Rough figures, taken from calculations and perturbed at random.

In the case of a vacancy of Si next to a vacancy of Si in 4H-SiC (P63mc) (remark: v_Si–v_Si(-3) can rearrange into a lower defect; the host may rearrange around v_Si–v_Si(-3); v_Si can rearrange into a lower defect), the E_b for (V_Si–V_Si)′′′ from V_Si′′ + V_Si′ (energy released on pairing) from approximate hybrid DFT (HSE06) is about -1.2 eV.
The approximate hybrid DFT (HSE06) value of the donor ionization energy (+/0) for a Mg vacancy neighboring a H interstitial in MgO is about 6.4 eV.
According to approximate DFT (r2SCAN), the unrelaxed interfacial separation energy per unit area for a-ZrO2 covered by Re (remark: a learned potential made the glass) equals about 3.2 J/m^2.
We consider Fe interstitial migration in InP (charge state +2, unpaired electrons: 4), for which the approximate DFT (r2SCAN) migration barrier for 3D diffusion is 1.03 eV.
Density functional theory with approximate hybrid DFT (HSE06) puts the charge-state transition level (2−/3−) referenced to the VBM for Sr incorporated on the Hf sublattice neighboring Ti incorporated on the Hf sublattice in monoclinic HfZrO4 (No. 7, compositionally ordered alloy) at about 4.27 eV.
Here the segregation energy from bulk Ge for Zn substituting for Ge or Si at the interface between Si0.5Ge0.5 and the Ge(001) substrate (at a coverage of 0.78 × 10¹⁴ atoms cm⁻²) (remark: the alloy is an ordered stand-in) is given by approximate DFT (r2SCAN) as about 0.13 eV.
Within the approximate DFT (r2SCAN) approximation, the E_b for (P_Ge–V_Si)′′ from P_Ge^{•} + V_Si′′′ (energy released on pairing) for P incorporated on the Ge sublattice neighboring a Si vacancy in zinc-blende SiGe (compositionally ordered alloy) takes the value about 1.66 eV.
The n-type Schottky barrier height for monolayer SnO on Ti2CCl2 (remark: this method failed a lab check: a barrier's change between two contacts, against spectra), according to approximate r2SCAN+rVV10 with HSE06 band edges, is 2.56 eV.
The approximate hybrid DFT (HSE06) functional places the E_b for neutral defects (energy released on pairing) for S incorporated on the N sublattice neighboring an Al vacancy in AlN (remark: S_N–v_Al can rearrange into a lower defect; v_Al can rearrange into a lower defect) at about 5.80 eV.
Within the approximate r2SCAN+rVV10 with HSE06 band edges approximation, the conduction band lineup (Au2O3 measured from CdF2) for Fdd2 Au2O3(100) on Fm-3m CdF2(111) takes the value about -0.95 eV.
For Zn on Si's site next to interstitial C in diamond cubic Si (Fd-3m) (remark: Zn_Si–C_i can rearrange into a lower defect), approximate hybrid DFT (HSE06) gives the E_b for (Zn_Si–C_i)′ from Zn_Si′ + C_i^{×} (energy released on pairing) as about 1.47 eV.
The predicted metastable charge-state transition level (−/2−) under the CBM for Si incorporated on the La sublattice neighboring a La vacancy in hexagonal La2O3 (remark: Si_La–v_La can rearrange into a lower defect), using approximate hybrid DFT (HSE06), is about 4.8 eV.
Turning to the P-for-Si substitution in layer 1 of wide a-Ti0.50Si0.50/Si interface sample 6 (site 5, NN: 1 Ti + 4 Si), the approximate r2SCAN (VASP, relaxed) energy change on segregation from the bulk amounts to -0.8 eV.
